Surrogate-model predictions

Crystal	Functional	Remark	Interfacial work of separation [J/m²]
Rh(111)/spinel-type ZnGa₂O₄(001) stack	estimated r2SCAN+rVV10	this method failed a lab check: a work of adhesion's change between two substrates	1.43
MgSe₂(100) grown on MgB₄(101)	estimated r2SCAN+rVV10	-	1.88
Ti₂Se(010) grown on α-W(111)	estimated r2SCAN+rVV10	-	3.99
AgScO₂(0001) grown on NaRhO₂(0001)	estimated r2SCAN+rVV10	-	2.44
Pm-3m NdZn(100) on Cmc21 HfGeTe4(010)	estimated r2SCAN+rVV10	this method failed a lab check: work of separation	1.64
Ti₃Al(10-10) grown on PtCoO₂(0001)	estimated r2SCAN+rVV10	-	6.99
KTbS₂(10-14) grown on PbO(100)	estimated r2SCAN+rVV10	-	0.33
tetragonal MoO₂(101) grown on Ir(111)	estimated r2SCAN+rVV10	-	2.77
P4/mmm TiAl(110) on P63mc InN(10-10)	estimated r2SCAN+rVV10	this method failed a lab check: work of separation	2.58
Re(0001) on C(111) (diamond structure)	estimated r2SCAN+rVV10	this method failed its lab check	2.68
P-3m1 SiTe2(0001) on Cccm SrGa2Te4(010)	estimated r2SCAN+rVV10	this method failed a lab check: work of separation	0.35
NdCd(111) grown on NiSb₂(010)	estimated r2SCAN+rVV10	-	2.39
Zn(0001) grown on A15 W(100)	estimated r2SCAN+rVV10	-	3.45
Mg(0001) grown on PdCoO₂(0001)	estimated r2SCAN+rVV10	-	4.7
TiTc(111) grown on Bi₂O₂Se(101)	estimated r2SCAN+rVV10	this method failed a lab check: work of separation	2.87
β-Co(111) grown on LaMg₃(110)	estimated r2SCAN+rVV10	-	3
R-3 MgTiO3(01-12) on P21/m HfS3(001)	estimated r2SCAN+rVV10	-	0.4
Ta₅Si₃(110) grown on NiGe(001)	estimated r2SCAN+rVV10	-	3.79
α-W(100) grown on Pt₃Te₄(0001)	estimated r2SCAN+rVV10	-	2.46
Pm-3m Pd3Sn(100) on C2/m MgV2O6(10-1)	estimated r2SCAN+rVV10	this method failed a lab check: work of separation	1.04
LaTaO₄(100) grown on La₂TiO₅(001)	estimated r2SCAN+rVV10	-	1.94
TiRe(110) grown on NiB(010)	estimated r2SCAN+rVV10	-	5.24
TaB₂(10-11) grown on LaZn₅(10-10)	estimated r2SCAN+rVV10	-	2.52
Fd-3m Bi2Ru2O7(111) on P-3m1 PtSe2(0001)	estimated r2SCAN+rVV10	-	0.9
TmIn₃(100) grown on Tb(0001)	estimated r2SCAN+rVV10	-	2.46
V₈N(100) grown on Zr₅Al₃C(10-10)	estimated r2SCAN+rVV10	-	4.2
TiO(20-1) grown on ZrAl₃(001)	estimated r2SCAN+rVV10	-	2.19
Ru₂B₃(10-12) grown on PtF₄(110)	estimated r2SCAN+rVV10	this method failed a lab check: work of separation	2.49
V₈N(110) grown on ScSb(100)	estimated r2SCAN+rVV10	-	2.81
VB₂(10-11) grown on Au(111)	estimated r2SCAN+rVV10	-	2.25
LaBi(100) grown on Zr(0001)	estimated r2SCAN+rVV10	-	1.94
Ti₃AlN(100) grown on KAs(001)	estimated r2SCAN+rVV10	this method failed a lab check: work of separation	0.66